Predictions of a model fitted to DFT for possibly hypothetical materials (not first-principles results)

ML-r2SCAN gives rhombohedral Sr3LaRhO6 (R-3c, no. 167) (T = 300 K) an isotopically pure lattice thermal conductivity of 4 W/(m K). ML-r2SCAN gives monoclinic CsScP2S7 (C2, no. 5) (T = 300 K) an isotopically pure lattice thermal conductivity of 0.8 W/(m K). ML-r2SCAN gives Ag2MgSnSe4 (Pc) (temperature: 300) a mean lattice thermal conductivity with one isotope of each element at 300 K by the Boltzmann equation in r2SCAN of 0.5 W/(m K). ML-r2SCAN predicts that cubic KGaRh4O8 (F-43m, no. 216) (T = 300 K) has an isotopically pure lattice thermal conductivity of 18 W/(m K). ML-r2SCAN+rVV10 predicts that triclinic AgAl9P4Se8 (P-1, no. 2) (temperature: 300) has a mean lattice thermal conductivity with one isotope of each element at 300 K by the Boltzmann equation in r2SCAN of 2.5 W/(m K). ML-r2SCAN predicts that rhombohedral MgGe(SO4)3 (R3c, no. 161) (T = 300 K) has an isotopically pure lattice thermal conductivity of 1.9 W/(m K). ML-r2SCAN+rVV10 gives orthorhombic TlAuUSe3 (Cmcm, no. 63) a mean lattice thermal conductivity with one isotope of each element at 300 K by the Boltzmann equation in r2SCAN of 0.8 W/(m K). ML-r2SCAN predicts that rhombohedral Li4BaN2 (R-3m, no. 166) has a mean lattice thermal conductivity with one isotope of each element at 300 K by the Boltzmann equation in r2SCAN of 4 W/(m K). ML-r2SCAN gives cubic PtK6O12 (P-43m, no. 215) (T = 300 K) an isotopically pure lattice thermal conductivity of 1.0 W/(m K). ML-r2SCAN+rVV10 gives monoclinic Y4Te3S4 (C2/m, no. 12) (T = 300 K) an isotopically pure lattice thermal conductivity of 3.2 W/(m K). ML-r2SCAN+rVV10 predicts that monoclinic AlGeAsTe (C2/m, no. 12) (temperature: 300) has a mean lattice thermal conductivity with one isotope of each element at 300 K by the Boltzmann equation in r2SCAN of 12 W/(m K). ML-r2SCAN+U gives orthorhombic Ca2CoV2O8 (Cmce, no. 64) (T = 300 K) an isotopically pure lattice thermal conductivity of 4 W/(m K). ML-r2SCAN predicts that tetragonal ordered Mg0.5Hg0.5S (P-4m2, no. 115) has a mean lattice thermal conductivity with one isotope of each element at 300 K by the Boltzmann equation in r2SCAN of 2.3 W/(m K). ML-r2SCAN+U gives MgSn(BO3)2 (R-3) (at 300 K) an isotopically pure lattice thermal conductivity of 16 W/(m K). ML-r2SCAN gives monoclinic SmHo2Ga3O9 (P21, no. 4) (T = 300 K) an isotopically pure lattice thermal conductivity of 3.1 W/(m K). ML-r2SCAN gives monoclinic NbOICl2 (C2, no. 5) a mean lattice thermal conductivity with one isotope of each element at 300 K by the Boltzmann equation in r2SCAN of 2.5 W/(m K). ML-r2SCAN+rVV10 gives tetragonal Be2SiSe4 (I-4, no. 82) (temperature: 300) a mean lattice thermal conductivity with one isotope of each element at 300 K by the Boltzmann equation in r2SCAN of 24 W/(m K). ML-r2SCAN+rVV10 gives tetragonal Ge3P4 (I-42m, no. 121) (T = 300 K) an isotopically pure lattice thermal conductivity of 27 W/(m K). ML-r2SCAN+rVV10 gives triclinic SrPuSi3P3S9 (P-1, no. 2) (T = 300 K) an isotopically pure lattice thermal conductivity of 1.2 W/(m K). ML-r2SCAN+U gives monoclinic MoP2O7 (P21, no. 4) (T = 300 K) an isotopically pure lattice thermal conductivity of 2.8 W/(m K). ML-r2SCAN+rVV10 gives cubic SrCaAuAs (F-43m, no. 216) (T = 300 K) an isotopically pure lattice thermal conductivity of 1.0 W/(m K). ML-r2SCAN+rVV10 gives monoclinic Sn2P4Se3S3O6 (Cm, no. 8) (T = 300 K) an isotopically pure lattice thermal conductivity of 0.9 W/(m K). ML-r2SCAN gives trigonal BiPdTaO6 (P-31c, no. 163) (T = 300 K) an isotopically pure lattice thermal conductivity of 3.2 W/(m K). ML-r2SCAN predicts that orthorhombic Sn2O3 (Aea2, no. 41) (T = 300 K) has an isotopically pure lattice thermal conductivity of 11 W/(m K). ML-r2SCAN predicts that monoclinic BaMo2TeO9 (P21, no. 4) has a mean lattice thermal conductivity with one isotope of each element at 300 K by the Boltzmann equation in r2SCAN of 1.1 W/(m K). ML-r2SCAN predicts that trigonal Sr2Pb2Ti3O10 (P3m1, no. 156) (T = 300 K) has an isotopically pure lattice thermal conductivity of 1.9 W/(m K). ML-r2SCAN predicts that monoclinic DyCrN3 (C2/c, no. 15) (temperature: 300) has a mean lattice thermal conductivity with one isotope of each element at 300 K by the Boltzmann equation in r2SCAN of 4 W/(m K). ML-r2SCAN predicts that trigonal Pb3SeS2 (P321, no. 150) has a mean lattice thermal conductivity with one isotope of each element at 300 K by the Boltzmann equation in r2SCAN of 0.9 W/(m K). ML-r2SCAN predicts that orthorhombic Ge2WO7 (Immm, no. 71) (T = 300 K) has an isotopically pure lattice thermal conductivity of 14 W/(m K). ML-r2SCAN predicts that monoclinic NaMg(CO3)(OH) (Pc, no. 7) (T = 300 K) has an isotopically pure lattice thermal conductivity of 2.3 W/(m K). ML-r2SCAN+rVV10 gives BiAsSe3 (Pnma) (at 300 K) an isotopically pure lattice thermal conductivity of 1.0 W/(m K). ML-r2SCAN+rVV10 predicts that orthorhombic Zr2Sb2S7 (Imm2, no. 44) (T = 300 K) has an isotopically pure lattice thermal conductivity of 1.6 W/(m K).